Values estimated by a neural network:

ML-HSE06+D3 run on NbRbTe2 (P63/mmc, No. 194), neutral Vac_Te defect, tellurium-rich environment finished: formation energy E_f = 3.5 eV